Crystal & Functional & Remark & Young's modulus [GPa] \\
\hline
amorphous Ge68Ga26Si6 oxide & ML-r2SCAN+rVV10 & a learned potential made the glass & 54 \\